Rough figures, taken from calculations and perturbed at random.

The approximate r2SCAN+rVV10 with HSE06 band edges functional places the valence band offset (WSe<sub>2</sub> relative to PtTeSe) for PtTeSe on WSe2 (remark: this method failed a lab check: barrier for holes) at 0.38 eV.
Question: For BiOCl on MoSSe (remark: this method failed a lab check: barrier for holes), what is the valence band offset (MoSSe relative to BiOCl) in approximate r2SCAN+rVV10 with HSE06 band edges? Answer: about 2.5 eV.
According to approximate r2SCAN+rVV10 with HSE06 band edges, the valence band offset (In<sub>2</sub>Se<sub>3</sub>-oct relative to SnSe) for the 2D heterostructure SnSe/In2Se3-oct (remark: unreliable, as it has next to no gap; this method failed a lab check: barrier for holes) equals -1.2 eV.
The approximate r2SCAN+rVV10 with HSE06 band edges prediction for the valence band offset (WS<sub>2</sub> relative to WSSe) of the 2D heterostructure WSSe/WS<sub>2</sub> (remark: this method failed a lab check: barrier for holes) is about -1.25 eV.
For a system consisting of the 2D heterostructure PtSeS/PdSe<sub>2</sub> (remark: this method failed a lab check: barrier for holes), the approximate r2SCAN+rVV10 with HSE06 band edges valence band offset (PdSe<sub>2</sub> relative to PtSeS) is about 0.75 eV.
System: the 2D heterostructure Mo<sub>x</sub>W<sub>1−x</sub>Se<sub>2</sub> (x = 0.25)/MoS<sub>2</sub> (remark: this method failed a lab check: barrier for holes); functional: approximate r2SCAN+rVV10 with HSE06 band edges; valence band offset (MoS<sub>2</sub> relative to Mo<sub>0.25</sub>W<sub>0.75</sub>Se<sub>2</sub>): -0.68 eV.
Our approximate r2SCAN+rVV10 with HSE06 band edges estimate of the valence band offset (HfSe<sub>2</sub> relative to WTe<sub>2</sub>) for WTe2 on HfSe2 (remark: unreliable, as it has next to no gap; this method failed a lab check: barrier for holes) is -1.33 eV.
Q: What is the approximate r2SCAN+rVV10 with HSE06 band edges valence band offset (HfNBr relative to Bi<sub>2</sub>Te<sub>2</sub>Se) for the 2D heterostructure Bi<sub>2</sub>Te<sub>2</sub>Se/HfNBr (remark: this method failed a lab check: barrier for holes)? A: -1.7 eV.
System: the 2D heterostructure PtSe<sub>2</sub>/arsenene (remark: this method failed a lab check: barrier for holes); functional: approximate r2SCAN+rVV10 with HSE06 band edges; valence band offset (arsenene relative to PtSe<sub>2</sub>): 0.1 eV.
The approximate r2SCAN+rVV10 with HSE06 band edges prediction for the valence band offset (WSe<sub>2</sub> relative to Mo<sub>0.25</sub>W<sub>0.75</sub>Te<sub>2</sub>) of Mo0.25W0.75Te2 on WSe2 (remark: this method failed a lab check: barrier for holes) is -0.50 eV.
Applied to the 2D heterostructure BN/LaOI (remark: this method failed a lab check: barrier for holes), approximate r2SCAN+rVV10 with HSE06 band edges gives the valence band offset (LaOI relative to BN) as -0.23 eV.
The approximate r2SCAN+rVV10 with HSE06 band edges valence band offset (WSe<sub>2</sub> relative to Mo<sub>0.75</sub>W<sub>0.25</sub>S<sub>2</sub>) for Mo0.75W0.25S2 on WSe2 (remark: this method failed a lab check: barrier for holes) is 0.80 eV.
Checked the approximate r2SCAN+rVV10 with HSE06 band edges valence band offset (MoSTe relative to PdS<sub>2</sub>) for the 2D heterostructure PdS<sub>2</sub>/MoSTe (remark: this method failed a lab check: barrier for holes) and got about 1.41 eV.
As for the 2D heterostructure phosphorene/MgAl<sub>2</sub>S<sub>4</sub> (remark: this method failed a lab check: barrier for holes), the valence band offset (MgAl<sub>2</sub>S<sub>4</sub> relative to phosphorene) with approximate r2SCAN+rVV10 with HSE06 band edges comes out at about -0.6 eV.
Checked the approximate r2SCAN+rVV10 with HSE06 band edges valence band offset (BiI<sub>3</sub> relative to GaGeTe) for the 2D heterostructure GaGeTe/BiI<sub>3</sub> (remark: this method failed a lab check: barrier for holes) and got -1.3 eV.
